Surrogate-model predictions

α-quartz SiO2 (P3221), Cd on Si's site next to interstitial Cr by ML-HSE06 (remark: shallow levels aren't counted) => (1+/0) level's depth below the conduction band minimum 5.19 eV
zinc-blende ZnTe, Gaᵢ diffusion, +3 charge state by ML-HSE06 => migration barrier 1.05 eV
bixbyite In₂O₃, Al_In–Na_In by ML-estimated HSE06 (remark: shallow levels aren't counted) => (1−/2−) level relative to the valence band maximum 1.39 eV
monoclinic Ga₂O₃, Vac_O–Niᵢ by estimated HSE06 => association energy (> 0 is attractive) for (Vac_O-Niᵢ) (q = +1) formed from Vac_O (q = 0) + Niᵢ (q = +1) 0.61 eV
w-AlN, Ti_Al–Hᵢ by surrogate HSE06 => association energy (> 0 is attractive) for (Ti_Al-Hᵢ) (q = -2) formed from Ti_Al (q = -1) + Hᵢ (q = -1) 0.02 eV
diamond cubic Si, Feᵢ–Hᵢ by surrogate HSE06 => association energy (> 0 is attractive) for Fermi energy at the valence band edge -0.02 eV
2H-WSe2 (P63/mmc), Be on W's site next to Ta on W's site by estimated HSE06 (remark: shallow levels aren't counted) => (1−/2−) level's depth below the conduction band minimum 0.59 eV
beta-Si₃N₄, Crᵢ–Mnᵢ by ML-estimated HSE06 (remark: shallow levels aren't counted) => (4+/3+) level relative to the valence band maximum 0.39 eV